Estimates, from a fitted model

For each compound: ML-estimated band-gap energy [eV]; ML-estimated bulk modulus B [GPa]; ML-estimated enthalpy of formation [eV/atom]; ML-estimated Debye temperature Θ_D [kelvins]
B0.15Ga0.85As 1.4, 83, -0.34, 355
Sn0.05C2.95N4 3.8, 17.2, 0.48, 280
LiSe2O6 4.4, 30.7, -1.02, 310
AgGa0.78In0.22Te2 1.2, 39.3, -0.31, 175
BN0.9S0.1 5.2, 126, -1.30, 918
Tl2Te3O9 2.3, 83, -1.11, 267
Hg2SnS4 1.9, 38.3, -0.36, 170
CeTlGeSe4 1.7, 28.6, -1.06, 170